Tl3Co in contact with a-ZrO2, with 4.5 interfacial O atoms per nm² | ML-DFT-r2SCAN (remark: a learned potential made the glass; this method failed a lab check) | effective work function: 4.67 eV
Cd1 Ga1 Sb1 Se1 (R3m, #160), interstitial H (H_i), in the growth environment that most promotes this defect | ML-r2SCAN+rVV10 with HSE06 band edges (remark: further charges may be stable) | formation energy with Fermi level in mid gap: 1.70 eV
Lu-Ti-Zn-O glass (cation ratio Lu:Ti:Zn = 71:16:13) | ML-r2SCAN with HSE06's shift (remark: a learned potential made the glass; this method failed a lab check) | estimated Tauc gap: 4.39 eV
monolayer GeS contacted by AuAl2(111) | ML-r2SCAN+rVV10 with HSE06 band edges (remark: this method failed a lab check) | electron barrier: 0.96 eV
B1 C1 Fe6 Ru1 (Pm, #6) | ML-DFT-r2SCAN | formation energy: 0.00 eV/atom
InGaP2(001) contacted by ErH2 | ML-DFT-r2SCAN | interface energy: -0.43 J/m²
MgSn(BO3)2 (R-3), Cr on Sn's site, in the growth that favours it most | ML-r2SCAN with HSE06 band edges (remark: further charges may be stable) | formation energy with Fermi level in mid gap: 0.56 eV
H-terminated diamond(111) contacted by LaRh3 | ML-r2SCAN with HSE06 band edges (remark: this method failed a lab check) | electron barrier: 3.39 eV